Machine-learning estimates, not calculations

{"formula": "Im-3m V(111) on P63/mmc Ti(0001)", "xc": "estimated r²SCAN+rVV10", "work of separation W_sep [J m-2]": 4.37}
{"formula": "PtSi(100) [Pnma]/Nb3Ge(100) [Pm-3n]", "xc": "estimated r²SCAN+rVV10", "work of separation W_sep [J m-2]": 3.81}
{"formula": "Fd-3m Fe3O4(110) on P-6m2 TaN(11-20)", "xc": "estimated r²SCAN+rVV10", "work of separation W_sep [J m-2]": 2.89}
{"formula": "Cmcm HfSi2(010) on Cmcm CaSO4(010)", "xc": "estimated r²SCAN+rVV10", "remark": "this method failed a lab check: work of separation", "work of separation W_sep [J m-2]": 0.62}
{"formula": "YIr2(111) [Fd-3m]/MgV2O6(10-1) [C2/m]", "xc": "estimated r²SCAN+rVV10", "remark": "this method failed a lab check: work of separation", "work of separation W_sep [J m-2]": 2.12}
{"formula": "Zr(0001)/SnO2(101) (rutile type)", "xc": "estimated r²SCAN+rVV10", "remark": "this method failed a lab check: a work of adhesion's change between two substrates", "work of separation W_sep [J m-2]": 6.05}
{"formula": "Cu2GeTe3(010) [Imm2]/AlB2(10-11) [P6/mmm]", "xc": "estimated r²SCAN+rVV10", "work of separation W_sep [J m-2]": 0.9}
{"formula": "Ru5Si3(110) [Pbam]/Hf2Ge(211) [I4/mcm]", "xc": "estimated r²SCAN+rVV10", "work of separation W_sep [J m-2]": 4.35}
{"formula": "Co(10-11) [P63/mmc]/HoHg(111) [Pm-3m]", "xc": "estimated r²SCAN+rVV10", "work of separation W_sep [J m-2]": 3.04}
{"formula": "P63/mmc Hf3Al3C5(0001) on P6/mmm HfB2(10-11)", "xc": "estimated r²SCAN+rVV10", "work of separation W_sep [J m-2]": 3.07}
{"formula": "MnTe(0001) [P63/mmc]/CuI(10-10) [P63mc]", "xc": "estimated r²SCAN+rVV10", "work of separation W_sep [J m-2]": 0.52}
{"formula": "HfTe3(001) [P21/m]/SrSnO3(001) [Pnma]", "xc": "estimated r²SCAN+rVV10", "remark": "this method failed a lab check: work of separation", "work of separation W_sep [J m-2]": 0.4}
{"formula": "RuAl(100) [Pm-3m]/CuAu(101) [P4/mmm]", "xc": "estimated r²SCAN+rVV10", "work of separation W_sep [J m-2]": 3.52}
{"formula": "Na2Te(110) [Fm-3m]/TiCoSb(110) [F-43m]", "xc": "estimated r²SCAN+rVV10", "work of separation W_sep [J m-2]": 1.03}
{"formula": "Pnma IrGe(001) on Cm AlGa3N4(010) [wurtzite (11-20)]", "xc": "estimated r²SCAN+rVV10", "remark": "this method failed a lab check: work of separation", "work of separation W_sep [J m-2]": 2.23}
{"formula": "NdPt2(100) [Fd-3m]/Co2AlSi2(01-11) [P-3m1]", "xc": "estimated r²SCAN+rVV10", "work of separation W_sep [J m-2]": 3.23}